Machine-learning estimates, not calculations

At the ML-estimated r2SCAN+rVV10 level, Sb(0001) in contact with VSi₂(0001) (remark: this method has passed no lab check, and failed one on pairs that react) shows a W_sep of 1.2 J m-2. According to ML-estimated r2SCAN+rVV10, Fd-3m ZrW2(100) on Pm-3m TaIr3(100) has a W_sep of 6.3 J m-2. At the ML-estimated r2SCAN+rVV10 level, a Cd(101̄0) [P6₃/mmc]/Ta₅B₆(111) [Cmmm] stack shows a W_sep of 2.5 J m-2. At the ML-estimated r2SCAN+rVV10 level, Pb(001) in contact with LaInO₃(010) (remark: this method failed a lab check: a work of adhesion's change between two substrates) shows a W_sep of 1.8 J m-2. According to ML-estimated r2SCAN+rVV10, a ScNi₂(100) [Fd3̄m]/La₃TaO₇(100) [Cmcm] stack (remark: this method failed a lab check: work of separation) has a W_sep of 2.3 J m-2. According to ML-estimated r2SCAN+rVV10, P-6m2 ZrTe(10-10) on P6222 NbGe2(10-11) has a W_sep of 1.1 J m-2. According to ML-estimated r2SCAN+rVV10, a VN(100) [Fm3̄m]/TaMoN(001) [P4/nmm] stack has a W_sep of 1.5 J m-2. According to ML-estimated r2SCAN+rVV10, a LaMg₃(100) [Fm3̄m]/BaTe₃(001) [P4̄2₁m] stack (remark: this method failed a lab check: work of separation) has a W_sep of 2 J m-2. According to ML-estimated r2SCAN+rVV10, a MoC(101̄1) [P6̄m2]/FePt(101) [P4/mmm] stack has a W_sep of 3.4 J m-2. At the ML-estimated r2SCAN+rVV10 level, I4/mmm TiGa3(112) on Pnma YScO3(110) (remark: this method failed a lab check: work of separation) shows a W_sep of 1.6 J m-2. According to ML-estimated r2SCAN+rVV10, a V(100) [Im3̄m]/PdAs₂(111) [Pa3̄] stack has a W_sep of 3.8 J m-2. At the ML-estimated r2SCAN+rVV10 level, a Pd₃P₂S₈(0001) [P3̄m1]/WSe₂(0001) [P6₃/mmc] stack shows a W_sep of 0.2 J m-2. At the ML-estimated r2SCAN+rVV10 level, a Cu(100) [Fm3̄m]/CuRhO₂(101̄4) [R3̄m] stack (remark: this method failed a lab check: work of separation) shows a W_sep of 2.3 J m-2. At the ML-estimated r2SCAN+rVV10 level, a Pt₂Ge₃(100) [Pnma]/AlN(101̄0) [P6₃mc] stack (remark: this method failed a lab check: work of separation) shows a W_sep of 1.8 J m-2. According to ML-estimated r2SCAN+rVV10, an YNi₂(100) [Fd3̄m]/LiBr(100) [Fm3̄m] stack (remark: this method failed a lab check: work of separation) has a W_sep of 0.5 J m-2. At the ML-estimated r2SCAN+rVV10 level, a ZrPtGe(100) [Pnma]/TiSi₂(010) [Cmcm] stack shows a W_sep of 3.6 J m-2. According to ML-estimated r2SCAN+rVV10, Rh(001) in contact with Li₂SiO₃(100) (remark: this method failed a lab check: a work of adhesion's change between two substrates) has a W_sep of 0.8 J m-2. At the ML-estimated r2SCAN+rVV10 level, P213 CoSi(110) on Fm-3m GeTe(100) (remark: this method failed a lab check: work of separation) shows a W_sep of 1.1 J m-2. According to ML-estimated r2SCAN+rVV10, a V₂AlC(0001) [P6₃/mmc]/NbB(001) [Cmcm] stack has a W_sep of 4.7 J m-2. According to ML-estimated r2SCAN+rVV10, P4/nmm ZrS(001) on Cmcm Gd3NbO7(100) (remark: this method failed a lab check: work of separation) has a W_sep of 0.9 J m-2. According to ML-estimated r2SCAN+rVV10, a Ta(100) [Im3̄m]/Ta₂B(101) [I4/mcm] stack has a W_sep of 5.2 J m-2. According to ML-estimated r2SCAN+rVV10, a RbDyO₂(0001) [R3̄m]/GeTe(110) [Fm3̄m] stack has a W_sep of 0.3 J m-2. At the ML-estimated r2SCAN+rVV10 level, an IrGe₄(101̄0) [P3₁21]/AgCu₂PS₄(010) [Pmn2₁] stack (remark: this method failed a lab check: work of separation) shows a W_sep of 1 J m-2. According to ML-estimated r2SCAN+rVV10, a CdS(101̄0) [P6₃mc]/RbSmO₂(101̄4) [R3̄m] stack has a W_sep of 0.6 J m-2.